Estimates, from a fitted model

Table. ML-estimated Poisson's ratio.
LaGeNi4 | 0.34
Rb2.95Ba0.05VO4 | 0.33
Ca₂GaAgTe₄ | 0.33
CoNi₂O₂Zr | 0.32
CeN0.4C1.6 | 0.30
Ti₀.₈₇₆Ru₀.₁₁₄₈Fe₁.₇₉₉₂Mo₀.₂₁ | 0.28
Eu₀.₇₅La₀.₂₅BN₂ | 0.29
B₁.₂₄Ho₁.₇₆TaO₇ | 0.27
BaLi₂GeO₄ | 0.28
Cr₃SiP | 0.22
W₀.₀₃Mo₀.₉₇ | 0.30
Ba₀.₇₆Li₀.₂₄Fe₂As₂ | 0.25
Y₂HoNbO₇ [Cmcm, #63] | 0.26
Ti₀.₃Zr₀.₇B₁.₉₇ | 0.12
Zr3SiC2 | 0.21
Ge₄Au | 0.34
Tl₃H₁₁NO | 0.31